These calculated values have been blurred a little, so none is exact.

The approximate r2SCAN+rVV10 with HSE06 band edges data give the conduction offset (film less substrate) for Pm$\bar{3}$m RbAu(110)/Cmc2$_{1}$ BaMgF$_{4}$(010) as about -2.8 eV.
Approximate r2SCAN+rVV10 with HSE06 band edges conduction offset (film less substrate) for P-6c2 BaTiSi3O9(11-20) on C2/c Ta2O5(100): about 0.38 eV.
When Amm2 BaTiO$_{3}$(100)/P$\bar{4}$m2 CdZnTe$_{2}$(001) [zincblende (100)] is treated with approximate r2SCAN+rVV10 with HSE06 band edges, the conduction offset (film less substrate) is -0.93 eV.
[approximate r2SCAN+rVV10 with HSE06 band edges] The conduction offset (film less substrate) for R-3m RbTbS2(10-14) on F-43m InP(110) (remark: 4f levels left out) is about 0.49 eV.
The conduction offset (film less substrate) for P42/mnm MgF2(101) on Pnma MgB4(001), according to approximate r2SCAN+rVV10 with HSE06 band edges, is 1.37 eV.
The short answer is that the approximate r2SCAN+rVV10 with HSE06 band edges conduction offset (film less substrate) for I$\bar{4}$2d ZnGeAs$_{2}$(110)/P6$_{1}$ In$_{2}$Se$_{3}$(10$\bar{1}$0) is about 0.2 eV.
The entry for R-3m RbErS2(0001) on Fd-3m La2Zr2O7(110) (remark: 4f levels left out) records the approximate r2SCAN+rVV10 with HSE06 band edges conduction offset (film less substrate) as about 0.14 eV.
For the conduction offset (film less substrate) of F$\bar{4}$3m SiC(110)/R$\bar{3}$c Cr$_{2}$O$_{3}$(01$\bar{1}$2), approximate r2SCAN+rVV10 with HSE06 band edges yields -0.6 eV.
Note on Pca2$_{1}$ ZrO$_{2}$(110)/F$\bar{4}$3m CdS(110): conduction offset (film less substrate) with approximate r2SCAN+rVV10 with HSE06 band edges is about 2.04 eV.
Entry for C2/c CaAl$_{4}$O$_{7}$(110)/R$\bar{3}$m NaYS$_{2}$(0001): approximate r2SCAN+rVV10 with HSE06 band edges conduction offset (film less substrate) = 1.4 eV.
At the approximate r2SCAN+rVV10 with HSE06 band edges level, the conduction offset (film less substrate) for F-43m GaP(100) on Pm-3m PbTiO3(100) is about 0.66 eV.
In this work, the conduction offset (film less substrate) for Fm$\bar{3}$m MgSe(100)/I$\bar{4}$2d ZnSnSb$_{2}$(100) at the approximate r2SCAN+rVV10 with HSE06 band edges level is 0.54 eV.
For P$\bar{3}$m1 La$_{2}$O$_{3}$(0001)/P$\bar{3}$1m CaSb$_{2}$O$_{6}$(11$\bar{2}$0), the conduction offset (film less substrate) at the approximate r2SCAN+rVV10 with HSE06 band edges level of theory is about 1.3 eV.
